Output of a DFT surrogate for real and hypothetical materials (not first-principles results):

Formula, Symmetry, System, Theory, Remark, Result
TbGaO3, #185, -, ML-DFT (r2SCAN), -, electronic dielectric constant 3.9
C31H41ClCuN5O, #1, -, ML-r2SCAN+rVV10, -, effective mass of holes 20 m0
PtGeO4(110) slab, #13, -, ML-DFT (r2SCAN), -, IP 7.3 eV
CsMgMoF6, #74, V_{F}, ML-DD-RSH-CAM, further charges may be stable, ε(+/0) − E_v 4.4 eV
cubic C(111)/BiOCl(001) heterointerface, -, -, ML-r2SCAN+rVV10 with HSE06 band edges, -, valence band offset of C with respect to BiOCl 1.2 eV
Au3Cu on 6H-SiC(000-1), -, -, ML-DFT (r2SCAN), -, specific interface energy γ_i 1.4 J/m^2
NaLi2Ga2O3(AlO3), Cmc21, -, ML-r2SCAN+rVV10, -, estimated energy band gap 4.0 eV
Mg2HoCr3S8, #166, -, "ML-r2SCAN+rVV10, quasi-harmonic to first order", -, average linear CTE at 300 K (r2SCAN) 6 10⁻⁶/K